# Output of a DFT surrogate for known or invented materials

Crystal & Symmetry & System & Functional & Ionization energy [eV] \\
\hline
Cd$_6$Te$_5$S (110) surface & P$\bar{4}$2$_1$m & - & ML-r2SCAN+rVV10 & 5.68 \\
Ag2SiS3 & Cmce & (221) surface & ML-r2SCAN+rVV10 & 5.90 \\
VNaOF$_5$ (001) surface & P$\bar{1}$ & - & ML-r2SCAN+rVV10 & 8.32 \\
Fe$_3$Ga$_2$N$_5$ (111) surface & P$\bar{4}$m2 & - & ML-DFT (r2SCAN) & 4.82 \\
Cd$_3$Te$_2$S (010) surface & Cm & - & ML-r2SCAN+rVV10 & 5.74 \\
HfRbAsS (11$\bar{2}$0) surface & R3m & - & ML-DFT (r2SCAN) & 3.68 \\
CoTl$_2$Ac$_3$O$_7$ (010) surface & P2 & - & ML-DFT (r2SCAN) & 4.25 \\
caesium metaarsenite (CsAsO$_2$) & Pbcm & (100) face & ML-DFT (r2SCAN) & 4.92 \\
CrCS$_3$ (2$\bar{1}$$\bar{1}$2) surface & P$\bar{3}$1m & - & ML-DFT (r2SCAN) & 5.81 \\
Ra2SrTi2O7 & I4/mmm & (103) surface & ML-DFT (r2SCAN) & 4.76 \\
Mo$_3$Bi$_2$S$_{12}$ (100) surface & Pbcn & - & ML-DFT (r2SCAN) & 5.98 \\
BiSr$_4$SbO (111) surface & Cmcm & - & ML-DFT (r2SCAN) & 2.98 \\
S$_2$H (010) surface & C2/m & - & ML-r2SCAN+rVV10 & 5.74 \\
Ga$_6$SrSi$_7$N$_6$O$_{15}$ (112) surface & I4$_1$/a & - & ML-DFT (r2SCAN) & 5.57 \\
Sr$_9$TiZnAs$_3$Rh$_2$N$_7$ (20$\bar{1}$) surface & C2/c & - & ML-DFT (r2SCAN) & 2.73 \\
Ca$_4$As$_2$O (100) surface & I$\bar{4}$2d & - & ML-r2SCAN+rVV10 & 3.39 \\
SnFr$_2$O$_3$ (100) surface & Cmcm & - & ML-DFT (r2SCAN) & 3.57 \\
CdZn2Se3 & Imm2 & (010) surface & ML-r2SCAN+rVV10 & 6.01 \\
K2ZnGeSe4 & I-42m & (110) surface & ML-r2SCAN+rVV10 & 3.49 \\
Al$_2$InSb$_3$ (130) surface & Cmc2$_1$ & - & ML-DFT (r2SCAN) & 5.02 \\
Mn$_2$Si$_2$O$_8$(OH)$_2$·H$_2$O (001) surface & P$\bar{1}$ & - & ML-r2SCAN+U+rVV10 & 7.30 \\
HfZr$_2$O$_6$ (111) surface & C2/c & - & ML-DFT (r2SCAN) & 7.08 \\
BeZn$_2$Cs$_2$Te$_4$ (101) surface & Ibam & - & ML-r2SCAN+rVV10 & 4.47 \\
Hf$_2$Fe$_2$Li$_2$Se$_9$ (100) surface & Pbcn & - & ML-DFT (r2SCAN) & 5.28 \\